Rough figures, taken from calculations and perturbed at random

formula; space group; system; functional; remark; result
AlAs; F-43m; -2 state of Ge(Al) diffusing via V(Al), zinc-blende; approximate HSE06; -; migration barrier (in all three dimensions) 2.46 eV
Cu2O; -; K in interstitial configuration with charge +1, cuprite; approximate r2SCAN; -; diffusion barrier (in all three dimensions) 0.36 eV
HfSiO4; I41/amd; C_O–V_O pair in charge state 0, zircon-type; approximate r2SCAN; In r2SCAN a form with the empty site further from the guest, or the host further rearranged, lies up to 0.8 eV below the lowest compact form; energy barrier for diffusion (excluding formation) (along [1 0 0]) 1.94 eV
SiC; P63mc; As_int in the +3 charge state, 4H; approximate HSE06; -; migration barrier (within the (0 0 1) plane) 2.06 eV
HfO2; Pca21; Al in interstitial configuration, q = +3, polar orthorhombic; approximate r2SCAN; 1 of the search's elastic bands or relaxations gave no result, which could hide a lower path; rate-limiting migration barrier (along [0 0 1]) 1.5 eV
bixbyite Sc2O3; -; -2 state of the S interstitial; approximate HSE06; In r2SCAN a form with the displaced host atom further from the guest, or the host further rearranged, lies up to 1.1 eV below the lowest compact form; rate-limiting migration barrier (in all three dimensions) 1.17 eV
Hf0.5Zr0.5O2 in hafnia's polar orthorhombic form, with Hf and Zr in alternate (001) planes; -; interstitial Co in the 0 charge state, unpaired electrons: 1; approximate HSE06; -; long-range migration barrier (along [1 0 0]) 1.72 eV
CdTe; -; Sc on Cd moving with a neighbouring V_Cd carrying total charge -1, zinc-blende; approximate HSE06; -; migration barrier (in all three dimensions) 1.46 eV
MoS2; P63/mmc; migration of interstitial He, bulk 2H, charge 0; approximate HSE06; -; long-range migration barrier (within the (0 0 1) plane) 1.08 eV
ZnS; F-43m; Cu migration by the interstitial mechanism, zinc-blende, charge +1; approximate HSE06; -; migration energy (in all three dimensions) 0.08 eV
BeO; -; F_O–V_O pair with charge +1, wurtzite; approximate HSE06; At the highest saddle the closed shell isn't the lowest electronic state; migration barrier (within the (0 0 1) plane) 5.06 eV
BN; P63/mmc; As on the N site paired with a N vacancy, q = +1, hexagonal; approximate r2SCAN; -; rate-limiting migration barrier (within the (0 0 1) plane) 5.02 eV
wurtzite GaN; -; Ti interstitial, q = +3, unpaired electrons: 1; approximate HSE06; -; migration barrier (within the (0 0 1) plane) 2.07 eV
Ga2O3; C2/m; interstitial Fe with charge +3, β-phase, unpaired electrons: 5; approximate r2SCAN; -; migration enthalpy (along [0 1 0]) 1.01 eV
Si3N4; P63/m; Sb_int with charge -1, β-phase; approximate HSE06; -; migration barrier (along [0 0 1]) 0.39 eV
SnO; -; S interstitial in the 0 charge state, tetragonal; approximate HSE06; -; kinetic barrier to long-range diffusion (within the (0 0 1) plane) 1.29 eV